Neither calculated nor measured, every value below is a machine-learned model's estimate of what the named method would find. Some random noise has been added.

When a single vanadium interstitial held at a vacancy decorated with two Zn on adjacent substitutional sites in Si (remark: all defects neutral) is treated with estimated HSE06, the interstitial trapping energy is 2.0 eV.
What does estimated r2SCAN give for the interfacial dopant segregation energy of one Cr atom in an interstitial position at an interface site in the Lu₃Si₅ (AlB2 type with ordered vacancies)/Si(111) stack (remark: an idealized interface)? -1.3 eV.
For a system consisting of the RuAl(110)/W-terminated WC(0001) stack with Si at a coverage of 0.62 ML between the layers (remark: this method has passed no lab check, and failed one on pairs that react), the estimated r2SCAN+rVV10 relaxed separation work is 4.2 J/m^2.
Note on an interstitial N atom where Hf₂Si meets SiGe(001) (remark: an idealized interface): segregation energy (energy change on moving the dopant from inside the semiconductor to its most stable interface site) with estimated r2SCAN is -2.41 eV.
The bulk-to-interface transfer energy (dopant energy at the best interface site minus that in the semiconductor) for Te substituting for Si at the plane of contact between Lu and Si(110) (remark: an idealized interface), according to estimated r2SCAN, is -2.44 eV.
Modelling Ta(110) bonded to Ta₂O₅(100) with O at a dose of 3.7e14 cm^-2 in between (remark: this method failed a lab check: a work of adhesion's change between two substrates) with estimated r2SCAN+rVV10, one finds that the work of separation is 1.9 J/m^2.
